Values estimated by a neural network for known or invented materials:

Calculations on bcc potassium(111) deposited on M'-GdTaO$_{4}$(001), lattice match 2 with ML-r2SCAN+rVV10 with HSE06 band edges (remark: this method failed a lab check; 4f levels left out) yield an electron barrier of 0.32 eV.

With ML-r2SCAN, we obtain for Be$_{4}$Mo$_{2}$CN$_{4}$ (space group #160) a shear modulus of 206 GPa.

Calculations on the (100) surface of LiYNiF6 (space group P42nm) (from the bulk band edges) with ML-r2SCAN+U yield an ionization energy of 8.63 eV.

Calculations on a (001) slab of intermetallic Y$_{2}$Pd (space group #62) with ML-r2SCAN yield a surface energy of 1.11 J/m2.

Calculations on I41/amd Sn(110) on Pbcn CaB2O4(101) with ML-r2SCAN+rVV10 with HSE06 band edges (remark: this method failed a lab check) yield an electron barrier of 2.95 eV.

Calculations on Sc4NiSr2Zn (space group R-3m) with ML-r2SCAN yield a shear modulus of 18.9 GPa.

Calculations on indium(101)/monolayer hafnium diselenide with ML-r2SCAN+rVV10 with HSE06 band edges (remark: this method failed a lab check) yield an electron barrier of 0.18 eV.

Calculations on CsFe$_{2}$P$_{6}$O$_{18}$ (space group #10) with ML-r2SCAN+U yield a plasma frequency of 0.48 eV.

Calculations on a (10-10) slab of intermetallic Ir$_{2}$Al$_{5}$ (space group #194) with ML-r2SCAN yield a work function of 4.23 eV.

With ML-r2SCAN+rVV10 with HSE06 band edges, we obtain for hafnium oxide (001) (tetragonal zirconia structure) covered by iron(110) an electron barrier of 1.85 eV.

Calculations on Ba5InPdAu3O10 (space group C2221) with ML-r2SCAN yield a bulk modulus of 82 GPa.

Calculations on amorphous zirconia with a Pt$_{3}$Zr metal gate, with 4.5 interfacial O atoms per nm² with ML-r2SCAN (remark: a learned potential made the glass) yield a unrelaxed work of separation of 3.98 J/m².

With ML-r2SCAN+rVV10, we obtain for Be$_{12}$Ga$_{4}$Se$_{9}$S$_{9}$ (space group #160) a mean lattice thermal conductivity with one isotope of each element at 300 K by the Boltzmann equation in r2SCAN of 24.8 W/(m K).

Calculations on K on U's site in Cs2KUS4 (space group P2/m) (in the growth that favours it most) with ML-r2SCAN+rVV10 with HSE06 band edges (remark: further charges may be stable) yield a formation energy with Fermi level in mid gap of 2.14 eV.

With ML-r2SCAN, we obtain for a (111) slab of BeSi$_{3}$As$_{2}$ (space group #119) an ionization energy of 5.13 eV.

With ML-r2SCAN, we obtain for LaHf3Zr7Sc3GaSn2 (space group P3m1) a predicted band gap of 0.00 eV.